{"compound": "amorphous Al44Si41P15 oxide", "method": "ML-r²SCAN+rVV10", "remark": "a learned potential made the glass", "density [g/cm³]": 2.48}
{"compound": "ITZO glass (In:Sn:Zn = 40:35:25)", "method": "ML-r²SCAN+rVV10", "remark": "a learned potential made the glass", "density [g/cm³]": 6.56}
{"compound": "amorphous Zn54In32Ga14 oxide", "method": "ML-r²SCAN+rVV10", "remark": "a learned potential made the glass", "density [g/cm³]": 6.02}
{"compound": "lanthanum zirconium aluminum oxide glass (La0.56Zr0.3Al0.14O1.65)", "method": "ML-r²SCAN+rVV10", "remark": "a learned potential made the glass", "density [g/cm³]": 5.70}
{"compound": "amorphous Si93P7 oxynitride with 63% N", "method": "ML-r²SCAN+rVV10", "remark": "a learned potential made the glass", "density [g/cm³]": 2.85}
{"compound": "glassy Ti-Ca-B (47 at.% Ca and 4 at.% B, balance Ti)", "method": "ML-r²SCAN", "remark": "a learned potential made the glass", "density [g/cm³]": 2.48}
{"compound": "Si25Al10.3B1.5O54.4N8.9 glass", "method": "ML-r²SCAN+rVV10", "remark": "a learned potential made the glass", "density [g/cm³]": 2.51}
{"compound": "In-doped Al2O3 glass (5 cation % In)", "method": "ML-r²SCAN+rVV10", "remark": "a learned potential made the glass", "density [g/cm³]": 3.43}